Estimates, from a fitted model

Columns: ML-estimated modulus of compression [gigapascals]; ML-estimated thermal conductivity [W/(m K)]
Al4GeC4 = 167 11.4
B2 Ge1 Mo5 = 272 22.0
H7 K1 Sb2 = 8.8 2.44
Al2 Mg1 Se4 = 44.3 2.54
Ni1 P1 V1 = 194 5.1
H₁.₈₄F₀.₁₆ = 1.95 3.26
TiN₀.₇O₀.₃ = 271 33.8
Sc₀.₄Ho₀.₆ = 45.6 10.0
Fe₃.₉Mn₀.₁Nb₂O₉ = 153 2.62
As1 F1 Mg1 Sr1 = 55 3.16
Ba1 Cl9 Re1 = 14.5 0.75
Li₀.₁₃Co₀.₈₇O = 169 5.2
La1 Os1 = 99 14.1
Co1 In2 O4 = 177 7.8
Sc₀.₅Hf₀.₁F₃.₅ = 14.3 1.69
Ca₅P₃O₁₁.₇F₁.₃H₀.₀₂₅ = 94 1.94
Ru₀.₇₃Ir₀.₂₇S₁.₉ = 188 14.7
GdP12Ir4 = 182 7.9
BaAl9Ni2 = 80 41.4
Sr7Cu3 = 17.9 10.9
O13 Pd1 Sr4 Ti4 = 159 3.13
Ni3 Ru7 = 271 57
C4 Co1 Zr3 = 230 14.4
Cu3 Nb2 O5 S3 W3 = 132 2.26